Task: estimate the ML-DD-RSH-CAM result for Pm on Cu's site in KCuS (Pnma) (remark: further charges may be stable; 4f levels left out).
Answer: charge-state transition level (-/0) under the CBM 0.52 eV

Q: What does ML-DD-RSH-CAM give for the V$_{Mg}$ defect in MgPb$_3$Se$_4$ (Cmmm) (remark: further charges may be stable)?
A: The charge-state transition level (-/0) under the CBM is 0.62 eV.

Q: What does ML-r2SCAN with HSE06 band edges give for interstitial As in CaAs2O6 (C2/m) (remark: further charges may be stable)?
A: The charge-state transition level (-/0) under the CBM is 1.20 eV.

Task: estimate the ML-HSE06 hybrid DFT result for N on Te's site in TeO2 (P41212) (remark: further charges may be stable).
Answer: charge-state transition level (-/0) under the CBM 2.94 eV

Q: What does ML-HSE06 hybrid DFT give for the N$_{O}$ defect in AuAgO$_2$ (P2$_1$/c) (remark: further charges may be stable)?
A: The charge-state transition level (-/0) under the CBM is 0.57 eV.

Q: What does ML-HSE06 hybrid DFT give for Se vacancy in NaAlSeS (I212121) (remark: further charges may be stable)?
A: The charge-state transition level (-/0) under the CBM is 0.47 eV.

Q: What does ML-r2SCAN with HSE06 band edges give for the V$_{La}$ defect in CuLaSe$_2$ (P2$_1$/c) (remark: further charges may be stable)?
A: The charge-state transition level (-/0) under the CBM is 1.59 eV.

Q: What does ML-HSE06 hybrid DFT give for the Sn$_{Bi}$ defect in Al$_3$BiO$_6$ (P2$_1$/c) (remark: further charges may be stable)?
A: The charge-state transition level (-/0) under the CBM is 2.24 eV.